monoclinic AgAlSSe in Cc, (010) surface by ML-r2SCAN meta-GGA → average surface stress (f_xx + f_yy)/2 (positive in tension) 0.51 N/m
Zr6Al6Cu4MoIr in P-62m by ML-r2SCAN meta-GGA → cell volume per atom 17.0 Å^3/atom
trigonal C₁₀H₁₈Mg₂N₄O₁₀ in P-3m1 by ML-r2SCAN+rVV10 → m_e* (DOS) 8.9 mₑ
Hf3Pd4Sn4 in I-42m by ML-r2SCAN meta-GGA → magnitude of d_h 0.04 pC/N
MoBe5 in P-6m2 by ML-r2SCAN meta-GGA → total magnetic moment per atom 0.000 μB/atom
hexagonal CSi in P6₃mc, Tc incorporated on the Si sublattice by ML-r2SCAN, against HSE06's band edges → energy separation between the deepest defect level and the nearest band edge 1.24 eV
rhombohedral IrO₆Sc₃ in R3 by ML-r2SCAN+U shifted to the HSE06 gap → static electronic birefringence 0.0215
orthorhombic AlNb₈ in Fmmm by ML-r2SCAN meta-GGA → C66 45.9 GPa
monoclinic O₆TeZr₂ in P2₁ by ML-r2SCAN meta-GGA → first-moment Debye temperature 674 K
tetragonal Mg₂O₄Pb in I4/mmm, native Pb interstitial, defect formation energy minimized over growth conditions by ML-r2SCAN with HSE06 band edges (remark: further charges may be stable) → formation energy at the VBM for charge state -1 6.83 eV
trigonal Be₂Ni₂P₄Sr₃ in P-3m1 by ML-r2SCAN meta-GGA → bulk modulus −V(∂P/∂V) 82 GPa
TiPtGe2 in Fm-3m by ML-DFT (PBEsol) → total magnetic moment per atom 0.000 μB/atom
Ba3Ag9Al2 in Immm by ML-r2SCAN meta-GGA → Poisson's ratio 0.349
rhombohedral KMnN₃O₆ in R3 by ML-r2SCAN meta-GGA → max. e31,f (clamped film) 0.185 C/m2
hexagonal AgCaP in P6₃mc by ML-HSE06 hybrid DFT → estimated E_g (direct) 0.78 eV
Bi3O2Se3 in I4/mmm, (118) surface by ML-r2SCAN+rVV10 → average surface stress (f_xx + f_yy)/2 (positive in tension) 0.28 N/m